Machine-learning estimates, not calculations

{"formula": "CaWO4(001) with a TbMg(100) overlayer", "xc": "surrogate r2SCAN+rVV10", "remark": "this method failed a lab check: work of separation", "work of separation [J/m²]": 2.52}
{"formula": "Pb(001) in contact with δ-MoN-type MoN(0001)", "xc": "surrogate r2SCAN+rVV10", "remark": "this method has passed no lab check, and failed one on pairs that react", "work of separation [J/m²]": 1.4}
{"formula": "AgI(110) with a Th3Sb4(110) overlayer", "xc": "surrogate r2SCAN+rVV10", "work of separation [J/m²]": 1.05}
{"formula": "KMgF3(110) with an Au(110) overlayer", "xc": "surrogate r2SCAN+rVV10", "remark": "this method failed a lab check: work of separation", "work of separation [J/m²]": 0.48}
{"formula": "Cu3Au(100) with a ZrW2(110) overlayer", "xc": "surrogate r2SCAN+rVV10", "work of separation [J/m²]": 4.43}
{"formula": "SrP(10-10) with a NdZn(110) overlayer", "xc": "surrogate r2SCAN+rVV10", "remark": "this method failed a lab check: work of separation", "work of separation [J/m²]": 1.55}
{"formula": "SnTe(100) with a MgSe(100) overlayer", "xc": "surrogate r2SCAN+rVV10", "work of separation [J/m²]": 0.34}
{"formula": "P-6m2 NbN(10-10) on I-42d AgAlSe2(110)", "xc": "surrogate r2SCAN+rVV10", "remark": "this method failed a lab check: work of separation", "work of separation [J/m²]": 0.57}
{"formula": "I4/mcm Mo5Si3(110) on Fm-3m SrO(100)", "xc": "surrogate r2SCAN+rVV10", "remark": "this method failed a lab check: work of separation", "work of separation [J/m²]": 1.09}
{"formula": "GeSe(001) with a LuIr2(100) overlayer", "xc": "surrogate r2SCAN+rVV10", "remark": "this method failed a lab check: work of separation", "work of separation [J/m²]": 2.22}
{"formula": "Ta(110) in contact with MoN-terminated δ-MoN-type MoN(11−20)", "xc": "surrogate r2SCAN+rVV10", "remark": "this method has passed no lab check, and failed one on pairs that react", "work of separation [J/m²]": 4.88}
{"formula": "Rh(111) with a Zr2InN(0001) overlayer", "xc": "surrogate r2SCAN+rVV10", "work of separation [J/m²]": 5.93}
{"formula": "Ba3V2O8(01-12) with a Cr5B3(101) overlayer", "xc": "surrogate r2SCAN+rVV10", "remark": "this method failed a lab check: work of separation", "work of separation [J/m²]": 1.57}
{"formula": "MgCl2(0001) with a KNdS2(10-11) overlayer", "xc": "surrogate r2SCAN+rVV10", "work of separation [J/m²]": 0.17}
{"formula": "MgF2(110) with a GdSb(100) overlayer", "xc": "surrogate r2SCAN+rVV10", "remark": "this method failed a lab check: work of separation", "work of separation [J/m²]": 0.91}
{"formula": "Bi(01-12) with a MnBi(10-10) overlayer", "xc": "surrogate r2SCAN+rVV10", "work of separation [J/m²]": 0.78}
{"formula": "Ti3InN(100) with a TiB2(10-11) overlayer", "xc": "surrogate r2SCAN+rVV10", "work of separation [J/m²]": 3.84}
{"formula": "NdSF(001) with a CuTe(001) overlayer", "xc": "surrogate r2SCAN+rVV10", "remark": "this method failed a lab check: work of separation", "work of separation [J/m²]": 0.3}
{"formula": "C2/c Cu6Sn5(001) on Cmc21 Gd3GaO6(110)", "xc": "surrogate r2SCAN+rVV10", "remark": "this method failed a lab check: work of separation", "work of separation [J/m²]": 0.94}
{"formula": "La4Ti3O12(0001) with a HfRu(110) overlayer", "xc": "surrogate r2SCAN+rVV10", "remark": "this method failed a lab check: work of separation", "work of separation [J/m²]": 1.43}
{"formula": "CoGe(100) with a MgAg(110) overlayer", "xc": "surrogate r2SCAN+rVV10", "work of separation [J/m²]": 2.29}
{"formula": "GaGeTe(0001) with a SrNb4O6(001) overlayer", "xc": "surrogate r2SCAN+rVV10", "remark": "this method failed a lab check: work of separation", "work of separation [J/m²]": 0.71}
{"formula": "B6P(10-11) with a TbHg(100) overlayer", "xc": "surrogate r2SCAN+rVV10", "remark": "this method failed a lab check: work of separation", "work of separation [J/m²]": 3.59}
{"formula": "Sr3V2O8(01-12) with a Bi2Al4O9(010) overlayer", "xc": "surrogate r2SCAN+rVV10", "work of separation [J/m²]": 0.75}